| compound | symmetry | theory | bulk modulus [GPa] |
|---|---|---|---|
| MnCrIrRh | I-4 | ML-r²SCAN | 195 |
| Ba2SnSe2S2 | Ama2 | ML-r²SCAN | 30.6 |
| monoclinic Sr2CaPtO6 | P21/c, #14 | ML-r²SCAN | 122 |
| orthorhombic BaSrPd2Zn2 | Cmm2, #35 | ML-r²SCAN | 46.9 |